# Surrogate-model predictions for real and hypothetical materials

| Compound | Symmetry | Method | Electron band mass [m₀] |
|---|---|---|---|
| Cu2CrLaBa2S6 | P1, #1 | ML-r2SCAN meta-GGA | 3.3 |
| SnCa2Cs3Cl9 | P-3m1, #164 | ML-r2SCAN+rVV10 | 1.07 |
| C10H7N3O5Zn | Cc, #9 | ML-r2SCAN+rVV10 | 8.5 |
| C20H32BeN6O12 | P-1, #2 | ML-r2SCAN+rVV10 | 10.7 |